Estimates, from a fitted model

# ML-estimated low-frequency dielectric constant; ML-estimated thermal conductivity [W/(m K)]; ML-estimated ΔH_f [eV/atom]
BaCo(OH)4·H2O: 9.6 1.5 -1.4
BaV4Ag2O12: 11.5 1.1 -2.2
MgTeO4: 10.1 18 -1.9
Mg2CoSi2O7: 7.1 3.3 -2.9
Nd6Be6Si2Ge3O25: 11.5 3.2 -3.2
YSnNbO6: 19.1 3.5 -2.9
Ta4Sn0.99Zr0.01O11: 53 2.3 -2.9
SmGaO3: 19.6 6.1 -3.1
Sr2BaGe2O7: 10.6 1.9 -2.8
Sr3BaRuO6: 15.0 1.9 -2.6
Ba1.9Sr0.1YNbCe0.016O6.032: 43.2 2.9 -3.4
P21/c MoS2O9: 7.7 2.8 -1.5
trigonal Sr5Nb2Sb2Se15 (P-3m1): 27.7 0.48 -1.2
Mg4GdEr3O10: 16.4 2.4 -3.5
SrTi0.39Sn0.61O3: 32.0 3.9 -2.9
NdTmO3: 22.8 2.2 -3.8
monoclinic K2GeO3 (P2_1/c): 7.1 2.4 -2.1
CoBi2O4: 19.7 1.9 -1.3
FeGe2BO7: 9.7 5.4 -2.0
Ba4Al2B8HBr3O18: 7.9 1.9 -2.9
monoclinic Ca4ScB3O10 (Cm): 10.7 2.6 -3.3
ErY2O4: 13.3 5.0 -3.9
Lu0.74Sc0.26FeO3: 26.0 4.0 -2.8
Na1.03Ag0.97MoO4: 8.0 1.2 -1.7
Rb6Ge10O23: 8.2 3.0 -2.1
Sr3Zn2Ni3Se8O24: 8.8 1.4 -1.5
Eu2Zn4In3P7: 18.5 2.6 -0.64
RbClO7H6: 5.2 0.9 -0.8
hexagonal Sc0.28Al0.72As (P6_3mc): 14.6 5.7 -0.76
Ca5Mn5O14: 36.2 3.3 -2.6
Ca2MgMoO6: 19.7 3.3 -2.9
EuLaO3: 23.8 3.5 -3.6